ML estimates for possibly hypothetical materials:

Calculations on a two-layer SeBi2Te4 slab with ML-r2SCAN+rVV10 (remark: this method failed a lab check) yield a work of separation of 0.32 J/m².

With ML-r2SCAN+rVV10, we obtain for the LiI(100) (Fm-3m)/BaSiO3(001) (P2_12_12_1) interface (remark: this method failed a lab check) a work of separation of 0.6 J/m².